According to ML-DFT-r2SCAN, a (0 1 0) slab of ZrTi₂N₄ (#63) has a vacuum work function of 5.39 eV.
At the ML-DFT-r2SCAN level, a neutral Co vacancy in HfCoSi (#62) (in the cobalt-rich limit) shows an energy of formation of 1.87 eV.
According to ML-RPBE, a (1 0 1) slab of CrAu (#123) has an energy of hydrogen adsorption with the revised Perdew–Burke–Ernzerhof (RPBE) functional of -0.10 eV.
According to ML-HSE06 with spin–orbit coupling, Hg0.5Mg0.5S/AlAs on AlAs0.5625Sb0.4375(001) (remark: this method failed a lab check) has a valence band lineup (Hg₀.₅Mg₀.₅S measured from AlAs) of -0.98 eV.
According to ML-r2SCAN+rVV10, a (1 0 0) slab of Cs₅RbPtTe₂ (#38) has a surface energy of 0.28 J/m².
According to ML-r2SCAN+rVV10, SiO₂(001) (I4̄2d) with a TbAs(100) overlayer (remark: this method failed a lab check) has a work of separation W_sep of 1.58 J/m².
According to ML-r2SCAN with HSE06 band edges, a Fe substitutional on Zr in zirconia (ZrO₂) (#12) (at the allowed chemical potentials that minimize its formation energy) (remark: further charges may be stable) has a ΔHf (EF = E_VBM + Eg/2) of 1.24 eV.
At the ML model of the study of adsorption in HSE06+D4 (starting from r2SCAN's structures) level, a (2 0 1) slab of Ti₆MnIr₅ (#65) shows a HSE06-D4 Ead of H of -1.10 eV.